ML-r2SCAN+rVV10 predicts that the neutral cesium vacancy in GaCs$_2$Sb$_2$ (Pnma) (cesium-rich environment) has an E$_f$ of 2.37 eV.
ML-r2SCAN+rVV10 gives the neutral phosphorus vacancy in CuBa$_2$P (P6$_3$/mmc) (phosphorus-rich environment) an E$_f$ of 3.10 eV.
ML-r2SCAN meta-GGA predicts that the neutral palladium vacancy in PdHg$_2$Zn$_{11}$Y$_4$ (C2/m) (palladium-rich environment) has an E$_f$ of 2.23 eV.
ML-r2SCAN+rVV10 gives the neutral tellurium vacancy in Al$_2$CdTe$_4$ (Fd$\bar{3}$m) (tellurium-rich environment) an E$_f$ of 2.43 eV.
ML-r2SCAN meta-GGA predicts that the neutral ruthenium vacancy in RuLiGe (P$\bar{6}$m2) (ruthenium-rich environment) has an E$_f$ of 0.62 eV.
ML-r2SCANh predicts that a neutral S vacancy in AgBiS2 (R-3m) (S-rich) has an E$_f$ of 1.70 eV.
ML-r2SCAN meta-GGA gives the neutral arsenic vacancy in La$_2$N$_2$As (C2/c) (arsenic-rich environment) an E$_f$ of 2.62 eV.
ML-r2SCAN meta-GGA predicts that the neutral copper vacancy in Al$_7$Cu$_{17}$Nb$_6$ (Fm$\bar{3}$m) (copper-rich environment) has an E$_f$ of 0.86 eV.